Estimates for ideal, clean interfaces

Formula	Functional	Remark	W_sep [J/m2]
SrH₂(011) with an In(101) overlayer	ML-estimated r2SCAN+rVV10	this method failed a lab check: work of separation	0.8
CuBSe₂(110) with an Y₂C(0001) overlayer	ML-estimated r2SCAN+rVV10	this method failed a lab check: work of separation	1.9